Surrogate-model predictions

With ML-predicted r2SCAN+rVV10, we obtain for a tetragonal MnAl(001)/cubic Fe$_{3}$Si(100) stack a work per unit area to separate the interface into two free surfaces of 5.95 J/m². Calculations on a cubic YPt$_{2}$(111)/cubic Na$_{2}$Se(111) stack with ML-predicted r2SCAN+rVV10 (remark: this method failed a lab check: work of separation) yield a work per unit area to separate the interface into two free surfaces of 0.97 J/m². With ML-predicted r2SCAN+rVV10, we obtain for a trigonal Ti$_{2}$O(0001)/cubic Si(110) stack (remark: this method failed a lab check: work of separation) a work per unit area to separate the interface into two free surfaces of 3.98 J/m². With ML-predicted r2SCAN+rVV10, we obtain for I4/mmm VNi3(101) on P63/mmc PtSn(10-10) a work per unit area to separate the interface into two free surfaces of 3.38 J/m². With ML-predicted r2SCAN+rVV10, we obtain for I4/mmm TiH2(112) on Fd-3m LaPt2(110) a work per unit area to separate the interface into two free surfaces of 2.4 J/m². Calculations on a tetragonal AlInAs$_{2}$(001) [zincblende (100)]/cubic CaS(100) stack with ML-predicted r2SCAN+rVV10 yield a work per unit area to separate the interface into two free surfaces of 0.82 J/m². Calculations on a hexagonal Ru(10-10)/orthorhombic GeF$_{2}$(011) stack with ML-predicted r2SCAN+rVV10 (remark: this method failed a lab check: work of separation) yield a work per unit area to separate the interface into two free surfaces of 1.42 J/m². Calculations on a cubic MgPd(110)/hexagonal CaAgAs(10-10) stack with ML-predicted r2SCAN+rVV10 (remark: this method failed a lab check: work of separation) yield a work per unit area to separate the interface into two free surfaces of 1.87 J/m². With ML-predicted r2SCAN+rVV10, we obtain for an orthorhombic AuSn$_{4}$(010)/orthorhombic Ca$_{2}$SnO$_{4}$(101) stack (remark: this method failed a lab check: work of separation) a work per unit area to separate the interface into two free surfaces of 0.81 J/m². With ML-predicted r2SCAN+rVV10, we obtain for a cubic Ir$_{2}$P(110)/orthorhombic Bi$_{2}$GeO$_{5}$(100) stack (remark: this method failed a lab check: work of separation) a work per unit area to separate the interface into two free surfaces of 1.55 J/m². Calculations on P4/mmm MnGa(001) on Fm-3m Pt(111) with ML-predicted r2SCAN+rVV10 yield a work per unit area to separate the interface into two free surfaces of 5.2 J/m². Calculations on a cubic Ta(111)/hexagonal NbSi$_{2}$(0001) stack with ML-predicted r2SCAN+rVV10 yield a work per unit area to separate the interface into two free surfaces of 4.51 J/m². Calculations on a hexagonal Zr(0001)/cubic LaRu$_{2}$(110) stack with ML-predicted r2SCAN+rVV10 yield a work per unit area to separate the interface into two free surfaces of 4.22 J/m². With ML-predicted r2SCAN+rVV10, we obtain for a cubic Co(110)/orthorhombic Ca$_{2}$Ge(011) stack (remark: this method failed a lab check: work of separation) a work per unit area to separate the interface into two free surfaces of 2.11 J/m². Calculations on a film of Ru(0001) on Ta$_{3}$N$_{5}$(110) (pseudobrookite structure) with ML-predicted r2SCAN+rVV10 (remark: this method failed its lab check) yield a reversible work per unit area to separate the interface into two free surfaces of 2.31 J/m². Calculations on P42/mnm MoO2(100) on P4/nmm Ta2Se(001) with ML-predicted r2SCAN+rVV10 yield a work per unit area to separate the interface into two free surfaces of 0.45 J/m². Calculations on a monoclinic TiO(001)/rhombohedral CaCO$_{3}$(10-11) stack with ML-predicted r2SCAN+rVV10 (remark: this method failed a lab check: work of separation) yield a work per unit area to separate the interface into two free surfaces of 1.22 J/m². With ML-predicted r2SCAN+rVV10, we obtain for a cubic PrPt$_{2}$(111)/cubic Co$_{2}$FeAl(100) stack a work per unit area to separate the interface into two free surfaces of 3.72 J/m². With ML-predicted r2SCAN+rVV10, we obtain for a rhombohedral RbHoSe$_{2}$(10-11)/tetragonal Ga$_{2}$Te$_{5}$(101) stack a work per unit area to separate the interface into two free surfaces of 0.39 J/m². With ML-predicted r2SCAN+rVV10, we obtain for a hexagonal CuS(0001)/tetragonal Mo$_{3}$B$_{2}$(100) stack a work per unit area to separate the interface into two free surfaces of 4.28 J/m². Calculations on a cubic Co$_{2}$MnGa(110)/orthorhombic PbZrO$_{3}$(100) stack with ML-predicted r2SCAN+rVV10 (remark: this method failed a lab check: work of separation) yield a work per unit area to separate the interface into two free surfaces of 1.26 J/m². With ML-predicted r2SCAN+rVV10, we obtain for CoAl(110) on TiAl-ended Ti3AlN(001) (antiperovskite structure) (remark: this method has passed no lab check, and failed one on pairs that react) a reversible work per unit area to separate the interface into two free surfaces of 3.47 J/m². Calculations on a cubic FeNi$_{3}$(111)/cubic YSb(100) stack with ML-predicted r2SCAN+rVV10 yield a work per unit area to separate the interface into two free surfaces of 2.48 J/m². With ML-predicted r2SCAN+rVV10, we obtain for a film of Sc(0001) on HfO$_{2}$(001) (baddeleyite structure) (remark: this method failed a lab check: a work of adhesion's change between two substrates) a reversible work per unit area to separate the interface into two free surfaces of 2.53 J/m².